According to ML-r²SCAN, Y4(Te4O10)(MoO4)4 [P-1] has a volume of 14 Å³/atom.